Machine-learning estimates for known or invented materials:

ML-HSE06 on a learned potential's paths run on Ge4Si5O18 in No. 5, interstitial Ge diffusion, ion charge: 2, path: the easiest finished: migration barrier = 1.22 eV
ML-DFT-r2SCAN run on Mo2CuLiSe4 in No. 156 finished: G-modulus = 38.7 GPa
ML-r²SCAN+rVV10 run on monolayer Sb2Te3 on WSi2(110) finished: work of separation without relaxation = 1.38 J m⁻²
ML-r²SCAN+rVV10 run on bilayer of Ta2AgF12 (remark: this method failed a lab check) finished: interlayer separation energy = 0.259 J m⁻²
ML-r²SCAN+rVV10 run on HgNa2S2 in No. 139 finished: electron effective mass m* = 0.50 mₑ
ML-DFT-r2SCAN run on C(001) in No. 4 finished: ionisation energy = 6.05 eV
ML-DFT-r2SCAN run on CrMgAgF6 in No. 163 finished: E_f = -2.90 eV/atom
ML-DFT-r2SCAN run on PaLi2NaS4 in No. 10 finished: predicted bandgap = 1.73 eV
an ML model of a dielectric-dependent hybrid + SOC run on β-AlIn0.5Ga0.5O3/β-Al1.5In0.5O3 on β-In0.5Ga1.5O3(001) (remark: this method failed a lab check) finished: VBM of β-AlIn0.5Ga0.5O3 relative to β-Al1.5In0.5O3 = 0.24 eV
ML-DFT-r2SCAN run on RhPdCuTe4 in No. 74 finished: predicted bandgap = 0.00 eV
ML-r²SCAN with hybrid band edges run on Zr0.7La0.3O1.13N0.48 in contact with 4H-SiC (remark: a learned potential made the glass; this method failed a lab check) finished: electron barrier height = -0.16 eV
ML-r²SCAN+rVV10 with HSE06 band edges run on Ni (111) in contact with Ga2O3 (100) (β-gallia type) finished: Ec − EF at the interface = 0.59 eV
ML-RPBE run on SrPd4Ir6Au2 in Immm, (001) surface finished: E_ads(H) from RPBE = -0.18 eV
ML-r²SCAN+rVV10 run on Bi2CaSr2 in No. 72 finished: bulk modulus B0 = 29.9 GPa
ML-DFT-r2SCAN run on TiK2Si3O9 in No. 176 finished: static εr = 9.8
ML-r²SCAN+rVV10 with HSE06 band edges run on Pb (110)–BiOCl monolayer interface (remark: this method failed a lab check) finished: Ec − EF at the interface = -0.34 eV